Crystal & Symmetry & Case & Method & Remark & Result \\
\hline
amorphous P$_{0.5}$Tb$_{0.5}$O$_{1.22}$N$_{0.52}$/4H-SiC heterojunction & - & - & ML-r2SCAN with hybrid band edges & a learned potential made the glass; this method failed a lab check; 4f levels left out & electron barrier 1.88 eV \\
K$_{0.5}$Na$_{0.5}$TaO$_3$/CaHf$_{0.5}$Ti$_{0.5}$O$_3$ heterojunction grown on SrTiO$_3$(001) & - & - & an ML model of a dielectric-dependent hybrid with spin–orbit coupling & this method failed a lab check & hole barrier from the first layer into the second -0.04 eV \\
Li4Ge & P63/mmc & - & ML-r²SCAN & - & resistivity at 300 K 56 μΩ cm \\
BiScS3 & P21/m & Mg on Sc's site & ML-HSE06 & further charges may be stable & transition level above valence band (0/-1) 0.00 eV \\
1L-BiOI on a NiTe$_2$ electrode & - & - & ML-r2SCAN+rVV10 & - & unrelaxed work of separation 0.24 J/m² \\
CsCd(NO$_3$)F$_2$ & P6$_3$/mmc & - & ML-HSE06 & - & predicted band gap 5.52 eV \\
Ge & Fd-3m & interstitial Li & ML-r2SCAN with HSE06 band edges & further charges may be stable & transition level above valence band (+1/0) 0.97 eV \\
La$_2$Ag$_2$O$_2$TeSe & P4mm & substitutional nitrogen impurity at the selenium site & ML-HSE06 & further charges may be stable & transition level above valence band (0/-1) 0.54 eV \\
Tb$_4$Se$_5$ & I4/m & - & ML-r²SCAN & - & formation energy -2.17 eV/atom \\
amorphous Zr$_{0.7}$Al$_{0.3}$O$_{1.85}$/Si heterojunction & - & - & ML-r2SCAN with hybrid band edges & a learned potential made the glass; this method failed a lab check & electron barrier 1.26 eV \\
Nb$_2$SiTe$_4$ homobilayer & - & - & ML-r2SCAN+rVV10 & this method failed a lab check & work of separation 0.327 J/m² \\
InGaAs (43.75% In)/In$_{0.375}$Al$_{0.625}$As$_{0.5}$P$_{0.5}$ heterojunction grown on GaAs(001) & - & - & ML-HSE06 with spin–orbit coupling & this method failed a lab check & electron barrier from the first layer into the second 0.53 eV \\
Al$_2$CrSi$_3$S$_{12}$ & C2/m & - & ML-r2SCAN+U, with HSE06's ε∞ & - & static dielectric constant 10.8 \\
InGa$_3$N$_4$ & Cm & substitutional silver impurity at the gallium site & an ML model of the study of a defect (r2SCAN, against HSE06's band edges, with one trapped carrier's self-interaction removed) & further charges may be stable & defect's formation energy in mid-gap, under the growth that favours it 4.82 eV \\
Hf$_6$Pd$_7$Ge$_{16}$ & Fm$\bar{3}$m & - & ML-r²SCAN & without LO-TO splitting & highest zone-center phonon 257 cm-1 \\
RbSbF$_6$ & Ia$\bar{3}$ & (100) surface & ML-r²SCAN & - & surface energy 0.12 J/m2 \\
MoNiP & P$\bar{6}$2m & Mo/Ni site exchange, charge: 0 & ML-r²SCAN & - & energy to exchange two nearby atoms 1.43 eV \\
Sr$_3$InRhO$_6$ & R$\bar{3}$c & - & ML-HSE06 & - & electronic permittivity 4.17 \\
KBSe$_3$ & P2$_1$/c & boron vacancy & ML-r2SCAN+rVV10 with HSE06 band edges & further charges may be stable & transition level above valence band (0/-1) 0.79 eV \\
Ge$_7$SnO$_{16}$ & P1 & (11$\bar{1}$) surface & ML-r²SCAN & - & surface energy 0.93 J/m2 \\
Cs$_4$Li$_3$TaAs$_4$ & I$\bar{4}$2m & antisite cesium on the arsenic sublattice & ML-HSE06 & further charges may be stable & transition level above valence band (0/-1) 1.42 eV \\
NaLa$_2$AgSb$_4$O$_{14}$ & C2/m & - & ML-r2SCAN+rVV10 & - & shear modulus 59 GPa \\
β-Ga1.5In0.5O3/β-Ga2O3 on β-AlGaO3(010) & - & - & an ML model of a dielectric-dependent hybrid with spin–orbit coupling & this method failed a lab check & hole barrier from the first layer into the second 0.12 eV \\
Ca3InMn2 & P4/mmm & - & ML-r²SCAN & - & predicted band gap 0.00 eV \\